Machine-learning estimates, not calculations

According to surrogate HSE06, Ca substituting for Al as a nearest neighbour of one As atom in place of a host N atom in wurtzite AlN in P63mc has a binding energy of the complex formed via As_N(0) + Ca_Al(-1) → As_N–Ca_Al(-1) of -0.27 eV.
According to ML-estimated HSE06, a complex of a single Te atom replacing O and a vacant Si site at nearest-neighbour separation in alpha-quartz SiO2 has a binding energy with the Fermi level at the valence band's top of 10.4 eV.
According to estimated HSE06, a single Be interstitial and one Be atom in an interstitial position side by side in hexagonal GaN has an equilibrium binding energy at mid-gap of -1.53 eV.
According to ML-HSE06, a single Fe interstitial next to Ge substituting for Si in 3C-SiC in F-43m has a neutral-state association energy of -0.05 eV.
At the estimated HSE06 level, a complex of the Ta-on-Hf substitution and Sn at a site normally held by Hf at nearest-neighbour separation in HfO2 in Pca21 shows a stabilization energy of the pair in Sn_Hf(-2) + Ta_Hf(-1) → Sn_Hf–Ta_Hf(-3) of -0.05 eV.